# Output of a DFT surrogate for known or invented materials (not simulated directly)

compound	functional	remark	work of adhesion [J m⁻²]
2L-B₂Te₂O₉	ML-r2SCAN+rVV10	this method failed a lab check	0.428
2L-OsOI₂	ML-r2SCAN+rVV10	this method failed a lab check	0.296
2L-CuS	ML-r2SCAN+rVV10	this method failed a lab check	0.382
2L-PbBi₂Se₄	ML-r2SCAN+rVV10	this method failed a lab check	0.294
bilayer NbSeS	ML-r2SCAN+rVV10	this method failed a lab check	0.370
2L-MgTe₂	ML-r2SCAN+rVV10	this method failed a lab check	0.294
2L-Ti₂AsTe₂	ML-r2SCAN+rVV10	this method failed a lab check	0.371
2L-NiAl₂S₄	ML-r2SCAN+rVV10	this method failed a lab check	0.273
2L-HfTaTe₄	ML-r2SCAN+rVV10	this method failed a lab check	0.355
2L-TaPdTe₃	ML-r2SCAN+rVV10	this method failed a lab check	0.366
2L-Ta₂NiS₆	ML-r2SCAN+rVV10	this method failed a lab check	0.328
bilayer InS (space group 194)	ML-r2SCAN+rVV10	this method failed a lab check	0.244
2L-Bi₃Se₄	ML-r2SCAN+rVV10	this method failed a lab check	0.315
2L-MnAs₂Se₄	ML-r2SCAN+rVV10	this method failed a lab check	0.307
bilayer InSe	ML-r2SCAN+rVV10	this method failed a lab check	0.240
2L-NiTe	ML-r2SCAN+rVV10	this method failed a lab check	0.607
2L-RhSe	ML-r2SCAN+rVV10	this method failed a lab check	0.541
bilayer OsNbS4	ML-r2SCAN+rVV10	this method failed a lab check	0.368
bilayer NbCoTe2	ML-r2SCAN+rVV10	this method failed a lab check	0.372
2L-InAlS₃	ML-r2SCAN+rVV10	this method failed a lab check	0.263
2L-FeGeTe	ML-r2SCAN+rVV10	this method failed a lab check	0.391
2L-ZrBr	ML-r2SCAN+rVV10	this method failed a lab check	0.277
bilayer ScI3	ML-r2SCAN+rVV10	this method failed a lab check	0.188
bilayer PbP2Se4	ML-r2SCAN+rVV10	this method failed a lab check	0.268
2L-NiSeO₃	ML-r2SCAN+rVV10	this method failed a lab check	0.344
2L-Ta₂AlO₂	ML-r2SCAN+rVV10	this method failed a lab check	0.432
bilayer RuOI2	ML-r2SCAN+rVV10	this method failed a lab check	0.290
bilayer HfI3	ML-r2SCAN+rVV10	this method failed a lab check	0.223
2L-CeS₂	ML-r2SCAN+rVV10	this method failed a lab check	0.386
bilayer MgCl₂ (space group 164)	ML-r2SCAN+rVV10	this method failed a lab check	0.168
2L-ThNbS₄	ML-r2SCAN+rVV10	this method failed a lab check	0.293
2L-CuOH₃As	ML-r2SCAN+rVV10	this method failed a lab check	0.358